O1 Te3 Zn4 in #215 by ML-r2SCAN shifted to the HSE06 gap => photon energy at which the direct absorption coefficient reaches 10 μm⁻¹ 2.42 eV
Sn1 Te4 Tl2 in #82 by ML-r2SCAN+rVV10 shifted to the HSE06 gap => photon energy at which the direct absorption coefficient reaches 10 μm⁻¹ 1.22 eV
Ca2 Mg1 O9 Si3 in #143 by ML-r2SCAN shifted to the HSE06 gap => photon energy at which the direct absorption coefficient reaches 10 μm⁻¹ 8.06 eV
Cs1 S1 Se1 Y1 in #160 by ML-r2SCAN+rVV10 shifted to the HSE06 gap => photon energy at which the direct absorption coefficient reaches 10 μm⁻¹ 3.63 eV
Cu1 P2 Rb2 Sc1 in #115 by ML-r2SCAN+rVV10 shifted to the HSE06 gap => photon energy at which the direct absorption coefficient reaches 10 μm⁻¹ 2.57 eV
Ba2 Bi1 O6 Y1 in #148 by ML-r2SCAN shifted to the HSE06 gap => photon energy at which the direct absorption coefficient reaches 10 μm⁻¹ 4.45 eV
Rb2LiGdCl6 in Fm-3m by ML-r2SCAN+rVV10 shifted to the HSE06 gap => photon energy at which the direct absorption coefficient reaches 10 μm⁻¹ 7.05 eV
O3 Pb1 Rb1 Sb1 in #11 by ML-r2SCAN+rVV10 shifted to the HSE06 gap => photon energy at which the direct absorption coefficient reaches 10 μm⁻¹ 3.88 eV